Estimated by a model fitted to DFT

ZnO [P63mc], Fe migration by the interstitial mechanism, wurtzite, charge +3 by estimated r2SCAN -> migration barrier 0.82 eV
hexagonal La<sub>2</sub>O<sub>3</sub>, Ta<sub>i</sub> diffusion, q = +3 by surrogate r2SCAN -> migration barrier 1.81 eV
rock salt MgO, diffusion of the Na<sub>Mg</sub>-Va<sub>Mg</sub> complex, q = -3 by ML-estimated HSE06 -> migration barrier 1.99 eV
3C-SiC, diffusion of the Fe<sub>Si</sub>-Va<sub>Si</sub> complex, q = +3 by surrogate r2SCAN -> migration barrier 5.76 eV